compound & space group & method & remark & result \\
\hline
BaSnSb2 & I4/mcm & ML-r2SCAN+rVV10 & - & plasma frequency 1.19 eV \\
CeO2(110)–Tl(0001) interface & - & ML-r2SCAN+rVV10 & this method failed a lab check & work of separation 0.87 J/m² \\